# Predictions of a model fitted to DFT for possibly hypothetical materials (not simulated directly)

| compound | space group | functional | absorption cross section per unit volume of a small sphere in water from 700 to 1350 nm [μm²/μm³] |
|---|---|---|---|
| monoclinic Ir<sub>2</sub>Re<sub>9</sub>Al<sub>3</sub>Ca | Cm, No. 8 | ML-r²SCAN | 3.41 |